Within ML-hybrid DFT (HSE06), a N_O center in TlSO₃F in Pnma (remark: further charges may be stable) is found to have a (+/0) defect level above the top of the valence band of 1.1 eV.
As vacancy in CrAsTe in Pca21 was studied in ML-hybrid DFT (HSE06) (remark: further charges may be stable), where its (0/-) defect level above the top of the valence band equals 0.6 eV.
ErWSi₄ in Cmmm was studied in ML-DFT (r2SCAN) (remark: 4f levels left out), where its predicted band-gap energy equals 0.0 eV.
Within ML-DFT (r2SCAN), ScGaTeO6 in P-31c is found to have an αV/3 at room temperature of 6 ppm/°C.
Yb₄FeSn₂Ge₅Pb₂ in R3m was studied in ML-DFT (r2SCAN), where its ΔEf equals -0.4 eV atom⁻¹.
Within ML-hybrid DFT (HSE06), In on N's site in Zn2AlO2N in Cmc21 (remark: further charges may be stable) is found to have a (0/-) defect level above the top of the valence band of 3.2 eV.
Within ML-r²SCAN with HSE06 band edges, ZrVSi deposited on In₂AsP (001) (remark: this method failed a lab check) is found to have a Schottky barrier to the conduction band of -0.1 eV.
Within ML-DFT (r2SCAN), ScAlSe3 in R3c is found to have a high-frequency dielectric constant of 8.
Sr₂TeSe₅ in P2₁2₁2 was studied in ML-DFT (r2SCAN), where its high-frequency dielectric constant equals 12.
Mn on Mg's site in MgHgSe2 in P3m1 (in the growth that favours it most) was studied in ML-r²SCAN+rVV10 with HSE06 band edges (remark: further charges may be stable), where its midgap formation energy equals -0.1 eV.
Y₈MnCd₃F₃₂ in C2/m was studied in ML-hybrid DFT (HSE06), where its high-frequency dielectric constant equals 2.4.
A (110)-oriented surface of Ti₂Ru₂Au in Cmcm was studied in ML-DFT-PBEsol, where its surface energy equals 2.2 J m⁻².